CoSi$_2$(111)/GaTe monolayer junction by ML-r²SCAN+rVV10 → unrelaxed interfacial cleavage energy 0.3 J/m2
CdSbO$_2$Br in Cmcm, Cd diffusion via vacancies, ion charge: 2, path: the easiest by ML-r²SCAN on a learned potential's paths → migration energy barrier 1.1 eV